Neural-network predictions for materials that may not exist

[an ML model of a dielectric-dependent hybrid+SOC] KTaO3/K0.5Na0.5Ta0.25Nb0.75O3 heterojunction on a (001) Ba0.5Pb0.5SnO3 substrate (remark: this method failed a lab check): VBM of KTaO3 relative to K0.5Na0.5Ta0.25Nb0.75O3 = -0.15 eV
[ML-r2SCAN+rVV10] AgPbOBr [P4/nmm], (001) surface: VBM depth below vacuum = 5.90 eV
[ML-r2SCAN with HSE06 band edges] calcium metaniobate [P21/c, #14], interstitial Ga atom, at the chemical potential limit most favorable to the defect (remark: further charges may be stable): formation energy (EF = Eg/2) = -2.22 eV
[an ML model of a dielectric-dependent hybrid+SOC] PbTiO3/AgNbO3 heterojunction on a (001) SrTiO3 substrate (remark: this method failed a lab check): CBM of AgNbO3 relative to PbTiO3 = -0.50 eV
[ML-r2SCAN+rVV10] Rh(110) contact to 1L-Sb2Te3: work per unit area to rigidly separate the interface = 3.36 J m⁻²
[ML-HSE06] Ge2H6CO6 [P1]: predicted E_gap = 6.35 eV
[ML-r2SCAN] Ni3B on a 4H-SiC(0001) substrate: interface energy E_int = 1.46 J m⁻²
[ML-r2SCAN+rVV10 with HSE06 band edges] tetragonal MoO2(100)/Zn2Si(111) [Fm-3m] interface (remark: this method failed a lab check): electron barrier height = 0.73 eV
[ML-r2SCAN] PtZn2 [P-3m1, #164]: G = 48.0 GPa
[ML-r2SCAN+rVV10] melt-quenched amorphous (In2O3)0.584(Ga2O3)0.186(ZnO)0.124(MgO)0.106 (remark: a learned potential made the glass): volumetric mass density = 6.35 g/cc
[ML-r2SCAN+rVV10] melt-quenched amorphous (TiO2)0.415(WO3)0.287(HfO2)0.234(Ta2O5)0.064 (remark: a learned potential made the glass): volumetric mass density = 6.10 g/cc
[ML-r2SCAN with HSE06's shift] melt-quenched amorphous (B2O3)0.754(ZnO)0.175(WO3)0.07 (remark: a learned potential made the glass; this method failed a lab check): predicted optical gap E_opt from Tauc extrapolation = 5.48 eV